Output of a DFT surrogate for possibly hypothetical materials (not first-principles results)

Calculations on amorphous La72Ba20Hf8 oxide with ML-r²SCAN+rVV10 (remark: a learned potential made the glass) yield an E-modulus of 67 GPa.

Calculations on amorphous Si89Al11 oxynitride with 32% N with ML-r²SCAN+rVV10 (remark: a learned potential made the glass) yield an E-modulus of 127 GPa.

With ML-r²SCAN+rVV10, we obtain for a-H9Zr91 (density 2.167 g/cm³) (remark: a learned potential made the glass) an E-modulus of 70 GPa.

With ML-r²SCAN+rVV10, we obtain for a-Sb10Se75Si15 (remark: a learned potential made the glass) an E-modulus of 13.4 GPa.

Calculations on amorphous Fe47B23Co16P14 with ML-r2SCAN (remark: a learned potential made the glass; the modulus is about 15% above a fully relaxed glass's) yield an E-modulus of 183 GPa.

With ML-r2SCAN, we obtain for amorphous Fe57Co19Ge10Ni14 (remark: a learned potential made the glass; the modulus is about 15% above a fully relaxed glass's) an E-modulus of 140 GPa.

Calculations on a-Si0.78C0.22 (density 2.537 g/cm³) with ML-r²SCAN+rVV10 (remark: a learned potential made the glass) yield an E-modulus of 156 GPa.

With ML-r2SCAN, we obtain for Ba9Ni18Zr73 metallic glass (remark: a learned potential made the glass; the modulus is about 15% above a fully relaxed glass's) an E-modulus of 50.2 GPa.

Calculations on a-Ge21Se35Te44 with ML-r²SCAN+rVV10 (remark: a learned potential made the glass) yield an E-modulus of 16.9 GPa.

With ML-r²SCAN+rVV10, we obtain for amorphous Al20S74Se6 (remark: a learned potential made the glass) an E-modulus of 18.1 GPa.

With ML-r²SCAN+rVV10, we obtain for a-Al57Mg16Se27 (remark: a learned potential made the glass) an E-modulus of 63 GPa.

Calculations on amorphous B64Si36 oxynitride with 11% N with ML-r²SCAN+rVV10 (remark: a learned potential made the glass) yield an E-modulus of 44.2 GPa.

With ML-r²SCAN+rVV10, we obtain for a-Hf0.61La0.33Ge0.06O1.835 (remark: a learned potential made the glass) an E-modulus of 113 GPa.

With ML-r²SCAN+rVV10, we obtain for a-S21Sb20Te41Zr18 (remark: a learned potential made the glass) an E-modulus of 26.8 GPa.

With ML-r²SCAN+rVV10, we obtain for a-Ga24Ge22Te54 (remark: a learned potential made the glass) an E-modulus of 30.4 GPa.

Calculations on amorphous Ta20As17S63 with ML-r²SCAN+rVV10 (remark: a learned potential made the glass) yield an E-modulus of 29.3 GPa.

Calculations on amorphous S51Si49 oxide with ML-r²SCAN+rVV10 (remark: a learned potential made the glass) yield an E-modulus of 50.3 GPa.

With ML-r2SCAN, we obtain for Co14P12Si4Zr70 metallic glass (remark: a learned potential made the glass; the modulus is about 15% above a fully relaxed glass's) an E-modulus of 99 GPa.

With ML-r²SCAN+rVV10, we obtain for amorphous Sb52Ge21S27 (remark: a learned potential made the glass) an E-modulus of 33.0 GPa.

Calculations on a-Si0.81La0.19O1.905 with ML-r²SCAN+rVV10 (remark: a learned potential made the glass) yield an E-modulus of 65 GPa.

With ML-r²SCAN+rVV10, we obtain for a-Ga24Ge40S36 (remark: a learned potential made the glass) an E-modulus of 66 GPa.

With ML-r²SCAN+rVV10, we obtain for a-Ge28Sb35Se37 (remark: a learned potential made the glass) an E-modulus of 29.8 GPa.

Calculations on a-As19Ge28Sb24Se29 with ML-r²SCAN+rVV10 (remark: a learned potential made the glass) yield an E-modulus of 31.8 GPa.

Calculations on a-In0.91W0.05Ga0.04O1.575 with ML-r²SCAN+rVV10 (remark: a learned potential made the glass) yield an E-modulus of 105 GPa.